## Li2SnBr4 (space group I4/mmm)
ML-r²SCAN + spin-orbit coupling results
r²SCAN energy gap with spin-orbit interaction: 1.89 eV

## Al1 B1 Hg5 S16 Zn8 (space group No. 1)
ML-r²SCAN+rVV10 shifted to the HSE06 gap results
optical birefringence at 589 nm: 0.050

## cubic ruthenium diselenide (100) grown on cubic gallium phosphide (110)
ML-r²SCAN+rVV10 results
minimum interfacial distance: 2.37 Å

## Cd2 S1 Te3 Zn2 (space group No. 5)
ML-r²SCAN+rVV10 results
A$_{U}$: 0.88

## In0.1875Ga0.8125Sb/InAs on GaSb(001)
ML-HSE06 + spin-orbit coupling results
estimated bandgap of In$_{0.1875}$Ga$_{0.8125}$Sb: 0.429 eV

## K1 Se5 Y6 (space group No. 216)
ML-r²SCAN results
imaginary part of the relative permittivity at 633 nm: 6.8

## C$_{16}$H$_{12}$Cl$_{2}$HgN$_{4}$O$_{2}$ (space group No. 2)
ML-r²SCAN+rVV10 results
bandgap pressure coefficient α$_{P}$: -112 meV/GPa

## Au2 Bi1 Y2 (space group No. 127)
ML-r²SCAN+rVV10 results
reflectance trough wavelength: 517 nm

## Pd2MgIr2 (space group C2/m)
ML-r²SCAN results
σ$_{abs}$/V for a small spherical nanoparticle in water at λ = 400–700 nm: 11.0 μm²/μm³

## Ni3 Pt2 V3 (space group No. 71)
ML-r²SCAN results
E$_{form}$ (SOC): -0.32 eV per atom

## Al1 Au9 La2 (space group No. 166)
ML-r²SCAN results
ε″ (interband, 1.5 eV): 22.0

## Ti2TcO6 (space group P21/c)
ML-r²SCAN results
density of states effective mass of holes: 5.9 m0

## Ca3 Ge2 Mg6 S17 (space group No. 164), T = 300 K
ML-r²SCAN+rVV10 results
κ-weighted median phonon relaxation time: 9.1 ps

## As1 Ca2 O6 Sr1 (space group No. 1)
ML-r²SCAN shifted to the HSE06 gap results
energy at which direct absorption first reaches 10 per micrometre: 2.16 eV

## Cl1 F2 In1 (space group No. 63)
ML-r²SCAN results
electron polaron coupling constant α: 2.68

## HgFe2F2Br6 (space group P-3)
ML-r²SCAN+U+rVV10 shifted to the HSE06 gap results
refractive index along the c axis at 589 nm: 2.08